Estimated by a model fitted to DFT

At the surrogate r2SCAN+rVV10 level, the Bi4Te3(10-14)/Se(10-10) interface shows a work per unit area to separate the interface into two free surfaces of 0.34 J m-2. According to surrogate r2SCAN+rVV10, the Sr(10-11)/FeB(001) interface has a work per unit area to separate the interface into two free surfaces of 1.95 J m-2.